## Al3ErC3 in P63/mmc
ML-r²SCAN results
theoretical minimum κL: 1.98 W/m·K

## AgPt5As in P4/mmm
ML-r²SCAN results
unscreened Drude plasma energy: 5.59 eV